Estimated by a model fitted to DFT

Formula; Symmetry; System; Method; Remark; +2/+1 charge-state transition energy above the VBM [eV]
3C-SiC; F-43m; Sb in place of one C atom next to a Ni_i interstitial; ML-predicted HSE06; shallow levels aren't counted; 0.48